Approximate values from a learned model (not simulated directly)

With ML-r2SCAN+rVV10 with HSE06 band edges, we obtain for AlGaN2(010) (Pmc21) [wurtzite (10-10)] grown on GeO2(101) (P42/mnm) a valence offset (film less substrate) of 1.04 eV.
Calculations on monolayer WSSe (S side down) on Ta(110) with ML-r2SCAN+rVV10 yield a unrelaxed work of separation of 1.81 J/m².
Calculations on the V_Ba^× defect in BaAg2Si2 (I4/mmm) (Ba-rich limit) with ML-r2SCAN yield a formation energy of 3.99 eV.
With ML-HSE06, we obtain for NaSr3O3F (I-43m) an electronic permittivity of 2.93.
Calculations on the InS(100) surface (Immm) with ML-r2SCAN yield an ionization energy of 6.14 eV.
Calculations on a Ge/Al0.4375In0.5625P heterostructure (substrate: Ge(110)) with ML-HSE06 with spin–orbit coupling (remark: this method failed a lab check) yield a hole barrier from the first layer into the second of 1.24 eV.
With ML-r2SCAN, we obtain for K4BaV6O18 (R3c) a mean electron effective mass of 13.5 m_e.
Calculations on Cs4Ra2Sn2O7 (R-3c) with ML-HSE06 yield an electronic permittivity of 3.53.